Estimated by a model fitted to DFT

compound & symmetry & case & method & remark & result \\
\hline
4H-SiC & P63mc & nearest-neighbor pair of a V_Si vacancy and P at a Si site & ML-predicted HSE06 & - & binding energy for all-neutral constituents 2.51 eV \\
BN & - & interstitially diffusing Cu in the +2 charge state, hexagonal & estimated HSE06 & - & migration energy 0.31 eV \\
polar orthorhombic HfO2 & - & Re on Hf's site next to W on Hf's site & ML-HSE06 & - & binding energy (positive if they attract) (Re_Hf(+1) + W_Hf(+2) → Re_Hf–W_Hf(+3)) -0.04 eV \\
bixbyite Y2O3 & - & P_Y-N_i pair & ML-estimated HSE06 & - & binding energy (positive if they attract) (Fermi level at mid-gap) 1.94 eV \\
α-Al2O3 & - & K_Al-V_Al pair & surrogate HSE06 & - & energy released by the reaction K_Al(-2) + v_Al(-3) → K_Al–v_Al(-5) -1.08 eV \\
monoclinic ZrO2 & P21/c & Ga_Zr-N_i pair & ML-estimated HSE06 & - & association energy for Ga_Zr(-1) + N_i(-2) → Ga_Zr–N_i(-3) -0.01 eV \\
diamond cubic Si & - & 1NN complex of the Se_Si substitutional defect with interstitial F & estimated HSE06 & - & energy released by the reaction Se_Si(+1) + F_i(-1) → Se_Si–F_i(0) 1.09 eV \\
β-Ga2O3 & - & nearest-neighbor pair of a carbon interstitial and germanium replacing a gallium atom & ML-predicted HSE06 & - & energy gain upon Ge_Ga(+1) + C_i(0) + 2 e⁻ → Ge_Ga–C_i(-1) 0.18 eV \\
germanium & - & complex of C on the Ge site and an extra, interstitial N atom & ML-predicted HSE06 & - & binding energy when E_F lies at the valence band's top 0.94 eV \\
alpha-quartz SiO2 & P3221 & Zr replacing a Si atom next to interstitial Cr & ML-estimated HSE06 & - & energy lowering upon pairing, Zr_Si(0) + Cr_i(+1) → Zr_Si–Cr_i(+1) 0.35 eV \\
wurtzite GaN & - & Ag_Ga-Br_N complex & ML-HSE06 & - & complex binding energy, Ag_Ga(-2) + Br_N(+2) → Ag_Ga–Br_N(0) 2.51 eV \\
rutile SnO2 & - & I on the O site paired with a O vacancy carrying total charge +3 & ML-predicted HSE06 & - & migration barrier 2.59 eV \\
zinc-blende ZnS & F-43m & In on Zn's site next to interstitial Be & estimated HSE06 & shallow levels aren't counted & ε(+3/+1) measured down from the conduction band edge 1.5 eV \\
HfZrO4 & - & diffusing Ca interstitials, q = +2, ordered ferroelectric & ML-predicted r2SCAN & - & energy barrier for diffusion (excluding formation) 2.1 eV \\
AlAs & F-43m & Sb interstitial with charge +1, zinc-blende & ML-estimated r2SCAN & - & rate-limiting migration barrier 0.93 eV \\
diamond & - & Sc occupying one C site as a nearest neighbour of a single O atom replacing C & surrogate HSE06 & shallow levels aren't counted & (-1/-2) level measured from the valence band maximum 4.78 eV \\